Machine-learning estimates, not calculations

Crystal  Method  Work of separation [J m-2]
I4/mmm PbF4(001) on Fm-3m MgSe(100)  estimated r2SCAN+rVV10  1.05
R-3c Ni3C (11-23) deposited on I4/m Zr5Te4 (110)  estimated r2SCAN+rVV10  2.22